## AgO2 in P2_1/c, No. 14
ML-r²SCAN shifted to the HSE06 gap results
589 nm absorption coefficient due to k-conserving transitions: 39.0 per μm